## Si0.8Sm0.2O1.9/ML MoTe2 gate stack
ML-r²SCAN with hybrid band edges results
remark: a learned potential made the glass; this method failed a lab check; 4f levels left out
ΔEc (Si0.8Sm0.2O1.9 relative to MoTe2): 2.14 eV

## B0.8Nb0.2O1.7/Ge gate stack
ML-r²SCAN with hybrid band edges results
remark: a learned potential made the glass; this method failed a lab check
ΔEc (B0.8Nb0.2O1.7 relative to Ge): 2.29 eV

## B0.6Nb0.4O1.9/ML WS2 gate stack
ML-r²SCAN with hybrid band edges results
remark: a learned potential made the glass; this method failed a lab check
ΔEc (B0.6Nb0.4O1.9 relative to WS2): 0.46 eV

## amorphous Al0.9Ba0.1O1.45 on 4H-SiC
ML-r²SCAN with hybrid band edges results
remark: a learned potential made the glass; this method failed a lab check
ΔEc (Al0.9Ba0.1O1.45 relative to 4H-SiC): 0.97 eV